# Properties predicted by machine learning for materials that may not exist (not first-principles results)

[an ML model of a dielectric-dependent hybrid+SOC] Ca₀.₅Pb₀.₅Zr₀.₇₅Ti₀.₂₅O₃/LaSc₀.₅Lu₀.₅O₃, coherently strained to (001)-oriented PrScO₃ (remark: this method failed a lab check): E_v(first layer) - E_v(second layer) = 0.76 eV
[an ML model of a dielectric-dependent hybrid+SOC] LaGa₀.₇₅Sc₀.₂₅O₃/NaSbO₃, coherently strained to (001)-oriented Ba₀.₅Pb₀.₅TiO₃ (remark: this method failed a lab check): E_v(first layer) - E_v(second layer) = 0.61 eV
[an ML model of a dielectric-dependent hybrid+SOC] PbSnO3/LaScO3 on Ba0.5Pb0.5ZrO3(001) (remark: this method failed a lab check): E_v(first layer) - E_v(second layer) = 0.50 eV
[an ML model of a dielectric-dependent hybrid+SOC] β-Al0.5In0.5GaO3/β-Al1.25In0.5Ga0.25O3 on β-Ga2O3(001) (remark: this method failed a lab check): E_v(first layer) - E_v(second layer) = 0.34 eV
[an ML model of a dielectric-dependent hybrid+SOC] β-In₀.₅Ga₁.₅O₃/β-AlIn₀.₂₅Ga₀.₇₅O₃, coherently strained to (−201)-oriented β-Al₀.₂₅In₀.₅Ga₁.₂₅O₃ (remark: this method failed a lab check): E_v(first layer) - E_v(second layer) = 0.29 eV
[an ML model of a dielectric-dependent hybrid+SOC] KNbO₃/BiGa₀.₇₅In₀.₂₅O₃, coherently strained to (001)-oriented SrZr₀.₇₅Sn₀.₂₅O₃ (remark: this method failed a lab check): E_v(first layer) - E_v(second layer) = -0.40 eV
[an ML model of a dielectric-dependent hybrid+SOC] BiAl₀.₇₅Ga₀.₂₅O₃/BiAlO₃, coherently strained to (001)-oriented LaAlO₃ (remark: this method failed a lab check): E_v(first layer) - E_v(second layer) = 0.15 eV
[an ML model of a dielectric-dependent hybrid+SOC] β-Al₁.₂₅In₀.₂₅Ga₀.₅O₃/β-Al₁.₅Ga₀.₅O₃, coherently strained to (010)-oriented β-Lu₂O₃ (remark: this method failed a lab check): E_v(first layer) - E_v(second layer) = 0.01 eV